Estimates for ideal, clean interfaces

crystal & method & remark & work of separation [J/m²] \\
\hline
Li(110) bonded to YB$_{2}$(10$\bar{1}$1) & ML-estimated r2SCAN+rVV10 & this method has passed no lab check, and failed one on pairs that react & 1.69 \\
Al(111) grown on HoHg(111) & ML-estimated r2SCAN+rVV10 & - & 2.08 \\
body-centered cubic W(100) grown on FePt(001) & ML-estimated r2SCAN+rVV10 & - & 5.57 \\
SiC(110) (F$\bar{4}$3m) grown on CaSe(100) & ML-estimated r2SCAN+rVV10 & - & 0.63 \\
ScRh$_{3}$(100) grown on InSb(110) & ML-estimated r2SCAN+rVV10 & this method failed a lab check: work of separation & 2.73 \\
Al$_{3}$Sc(111) bonded to BaF$_{2}$(111) & ML-estimated r2SCAN+rVV10 & this method failed a lab check: a work of adhesion's change between two substrates & 0.55 \\
Co$_{2}$FeAl(110) grown on NiSi$_{2}$(110) & ML-estimated r2SCAN+rVV10 & - & 4.15 \\
Fd-3m YRh2(100) on P4/nmm LaOCl(001) & ML-estimated r2SCAN+rVV10 & this method failed a lab check: work of separation & 0.67 \\
LiZn(100) grown on hexagonal BN(0001) & ML-estimated r2SCAN+rVV10 & this method failed a lab check: work of separation & 0.34 \\
Au(111) grown on NiSi$_{2}$(110) & ML-estimated r2SCAN+rVV10 & - & 2.27 \\
Cu$_{2}$O(111) grown on K$_{3}$As(10$\bar{1}$0) & ML-estimated r2SCAN+rVV10 & - & 0.72 \\
Fd-3m Si(110) on R-3m KSmS2(10-11) & ML-estimated r2SCAN+rVV10 & - & 0.85 \\
MgAg(100) grown on Zr$_{2}$Si(001) & ML-estimated r2SCAN+rVV10 & - & 2.75 \\
HoRh(100) grown on PrH$_{2}$(111) & ML-estimated r2SCAN+rVV10 & - & 2.8 \\
cubic CdSe(110) grown on SrSiO$_{3}$(100) & ML-estimated r2SCAN+rVV10 & - & 0.67 \\
P$_{2}$O$_{5}$(100) grown on HfGeTe$_{4}$(010) & ML-estimated r2SCAN+rVV10 & - & 0.13 \\